ML estimates for real and hypothetical materials (not first-principles results)

## ScPdGe (Pnma)
ML-r²SCAN results
plasma frequency: 3.6 eV

## TaSn₂ contact on silicon (110), with Ga segregated at the interface
ML-r²SCAN with HSE06 band edges results
remark: this method failed a lab check
electron barrier: 0.6 eV

## Pd₃Au₂Li₃ (R3m), (112̄0) face
ML-r²SCAN+rVV10 results
work function: 4.2 eV

## Ru₂SrGe₂B (P4/mmm), (114) face
an ML model of the study of adsorption in HSE06 (starting from r²SCAN's structures) results
adsorption energy of O by HSE06: -0.8 eV

## InRhHf₂ (P4/mmm)
ML-r²SCAN results
bulk modulus: 134 GPa

## SrLiI₃ (P1)
ML-r²SCAN results
estimated band gap: 4.5 eV

## Rh₂Ir₄Hf₃Y₃ (P4/mmm)
ML-r²SCAN results
estimated band gap: 0.0 eV

## Sc₃AsO₆ (P1̄)
ML-r²SCAN+rVV10 results
bulk modulus: 127 GPa

## Rb3Sb (P63/mmc), Ra on Rb's site
ML-HSE results
remark: further charges may be stable
transition level above valence band (+1/0): 0.6 eV

## NScP2O7 (C2/m), at 300 K
ML-r²SCAN+U results
isotopically pure lattice thermal conductivity: 4 W/(m K)

## GaP₀.₁₈₇₅As₀.₈₁₂₅/In₀.₀₆₂₅Al₀.₉₃₇₅As₀.₅P₀.₅, coherently strained to (001)-oriented In₀.₀₄₈Ga₀.₉₅₂As
ML-HSE06 + spin-orbit coupling results
remark: this method failed a lab check
electron barrier from the first layer into the second: -0.2 eV

## CuLiRb₄O₉ (Pna2₁)
ML-r²SCAN results
formation energy: -1.0 eV/atom